compound; space group; system; theory; remark; result
Bi2 Br1 O4 Tb1; #123; point defect Ba_{Bi}, in the growth regime where the defect forms most readily; ML-r²SCAN with HSE06 band edges; further charges may be stable; midgap formation energy 1.13 eV
Cs1 O12 Se2 Ta3; #164; point defect Hf_{Ta}, in the growth regime where the defect forms most readily; ML-r²SCAN with HSE06 band edges; further charges may be stable; midgap formation energy 0.17 eV
yttrium monosilicate (Y2SiO5); #15; point defect H_{i}; an ML model of the study of a defect (r²SCAN, against HSE06's band edges); further charges may be stable; defect formation enthalpy at mid-gap EF under the growth conditions most favourable to the defect 1.01 eV
Be1 Po1 Te3 Zn3; #160; point defect H_{i}; an ML model of the study of a defect (r²SCAN+rVV10, against HSE06's band edges); further charges may be stable; defect formation enthalpy at mid-gap EF under the growth conditions most favourable to the defect 1.33 eV
Al1 Cd1 S1 Sb1; #160; point defect Ho_{Al}, in the growth regime where the defect forms most readily; ML-r²SCAN+rVV10 with HSE06 band edges; further charges may be stable; midgap formation energy 1.94 eV
KMgF3; Pm-3m; O on F's site, in the growth that favours it most; ML-r²SCAN with HSE06 band edges; further charges may be stable; midgap formation energy 1.56 eV
scandium(III) oxide (Sc2O3); #206; point defect N_{i}; an ML model of the study of a defect (r²SCAN, against HSE06's band edges); further charges may be stable; defect formation enthalpy at mid-gap EF under the growth conditions most favourable to the defect 5.40 eV
sodium triniobate (NaNb3O8); #63; point defect Na_{i}, in the growth regime where the defect forms most readily; ML-r²SCAN with HSE06 band edges; further charges may be stable; midgap formation energy -1.37 eV
Cr1 O6 W1; #38; point defect Te_{Cr}; an ML model of the study of a defect (r²SCAN, against HSE06's band edges); further charges may be stable; defect formation enthalpy at mid-gap EF under the growth conditions most favourable to the defect 0.79 eV
TiSn3Se8; Immm; interstitial Ni; an ML model of the study of a defect (r²SCAN, against HSE06's band edges, with one trapped carrier's self-interaction removed); further charges may be stable; defect formation enthalpy at mid-gap EF under the growth conditions most favourable to the defect 0.04 eV
ordered Mg0.25Hg0.25Zn0.5Se; #121; point defect Sm_{Hg}, in the growth regime where the defect forms most readily; ML-r²SCAN+rVV10 with HSE06 band edges; further charges may be stable; midgap formation energy 1.23 eV
ScF3; Pm-3m; Se on F's site, in the growth that favours it most; ML-r²SCAN with HSE06 band edges; further charges may be stable; midgap formation energy 2.72 eV